Estimates from a network trained on simulations for materials that may not exist (not first-principles results).

ML-r2SCAN gives LuB2 on SiGe(110) an interface energy per unit area of 1.1 J/m^2.
ML-r2SCAN predicts that a dilute Zr solute in In (I4/mmm) has a dissolution energy from the elemental solute of -0.5 eV.
ML-r²SCAN+rVV10 predicts that CoSb2Te5 (#147) has a predicted band gap of 0.0 eV.
ML-r²SCAN+U, with HSE06's ε∞ predicts that Sr2CrPO6 (#225) has an εs of 17.
ML-r2SCAN predicts that Mn5CoIr3 (#63) has a shear modulus of 101 GPa.
ML-r²SCAN+rVV10 predicts that the TaCuP2Se6 homobilayer (remark: this method failed a lab check) has an interlayer separation energy of 0.28 J/m^2.
ML-r²SCAN+rVV10 predicts that amorphous Te76Se24 (remark: a learned potential made the glass) has a dens. of 5.5 g/cm3.
ML-r2SCAN gives a neutral strontium-site vacancy (VSr) in SrGaSi3 (#107) (strontium-rich environment) an E_form of 2.6 eV.
ML-r2SCAN predicts that the Sb/AlSb(001) metal-semiconductor junction has an interface energy per unit area of 0.6 J/m^2.
ML-PBEsol gives the (010) face of LiBi2PtO6 (#14) a surface formation energy of 0.7 J/m^2.
ML-r2SCAN predicts that calcium in tantalum at 750 K has a grain boundary segregation free energy of -1.2 eV.
ML-HSE06+SOC predicts that In0.5625Ga0.4375As/Si0.84375Ge0.15625 on Si(001) (remark: this method failed a lab check) has a ΔEv (In0.5625Ga0.4375As relative to Si0.84375Ge0.15625) of 0.5 eV.
ML-r2SCAN predicts that the (221) face of Rh2AgSi (#123) has a vacuum work function of 4.6 eV.
ML-r²SCAN+rVV10 with HSE06 band edges gives a film of CuS(0001) [P63/mmc] on SnO2(110) [P42/mnm] (remark: this method failed a lab check) a Schottky barrier Φn of -0.3 eV.
an ML model of the study of adsorption in HSE06 (starting from r²SCAN's structures) gives the (201) face of Pd8Ga2Sn (#12) an energy of hydrogen adsorption with the Heyd–Scuseria–Ernzerhof (HSE06) functional of -0.5 eV.
ML-r2SCAN predicts that Y2Pd2AlBi (#122) has an εs of 23.